germylene (P2_12_12_1, #19), (001) surface plane, from the bulk band edges by ML-HSE06 → E_vac − E_VBM 6.13 eV
Pb2Zr3S8 (C2/m), (100) surface, from the bulk band edges by ML-HSE06 → E_vac − E_VBM 5.15 eV
TiPO4·H2O (C2/c, #15), (111) surface plane, from the bulk band edges by ML-HSE06 → E_vac − E_VBM 6.87 eV
ordered In0.5Al0.5P (I-42d, #122), (101) surface plane, from the bulk band edges by ML-r2SCAN+rVV10 → E_vac − E_VBM 5.35 eV
Mg3WN4 (Pmn2_1, #31), (101) surface plane, from the bulk band edges by ML-r2SCAN → E_vac − E_VBM 4.92 eV
ScPO4 (I41/amd), (101) surface, from the bulk band edges by ML-HSE06 → E_vac − E_VBM 7.37 eV
Cs4V2O7 (P-3m1), (0001) surface, from the bulk band edges by ML-HSE06 → E_vac − E_VBM 5.56 eV
Mg3V3O8 (Pmm2, #25), (111) surface plane, from the bulk band edges by ML-HSE06 → E_vac − E_VBM 4.46 eV
AlBiSiO5 (C2/c), (110) surface, from the bulk band edges by ML-HSE06 → E_vac − E_VBM 6.94 eV
Li3YP2 (P-3m1), (01-11) surface, from the bulk band edges by ML-r2SCAN+rVV10 → E_vac − E_VBM 3.46 eV
BiSc3Ge12Se18 (R-3, #148), (10-14) surface plane, from the bulk band edges by ML-HSE06 → E_vac − E_VBM 5.00 eV
Rb4Sn3Te6Se2 (P-1, #2), (010) surface plane, from the bulk band edges by ML-r2SCAN+rVV10 → E_vac − E_VBM 4.53 eV
MgSn2F6 (P-1, #2), (001) surface plane, from the bulk band edges by ML-HSE06 → E_vac − E_VBM 6.35 eV
Cu2BaSnS4 (Pmn2_1, #31), (210) surface plane, from the bulk band edges by ML-HSE06 → E_vac − E_VBM 5.17 eV
H3ScRu2O9 (C2/c, #15), (021) surface plane, from the bulk band edges by ML-HSE06 → E_vac − E_VBM 7.58 eV
La2Cr3O12 (Fddd, #70), (012) surface plane, from the bulk band edges by ML-HSE06 → E_vac − E_VBM 8.68 eV